# Approximate values from a learned model (not first-principles results)

With ML-HSE06 hybrid DFT, we obtain for CaSe2 (P1) a high-frequency dielectric constant of 7.28.

With ML-r²SCAN+rVV10, we obtain for gallium selenide monolayer/bismuth(01-12) an unrelaxed W_sep of 0.28 J/m^2.

With ML-r²SCAN+rVV10, we obtain for La2CoGeS5 (P21/c) an estimated bandgap of 1.03 eV.

With ML-r2SCAN meta-GGA, we obtain for a (011)-oriented surface of RhLa3C4 (Pm, monoclinic) a WF of 2.30 eV.